* Ac₂HgIn (Pmma): ML-r²SCAN (remark: without LO-TO splitting) highest-frequency Γ mode without LO–TO splitting 112 cm^-1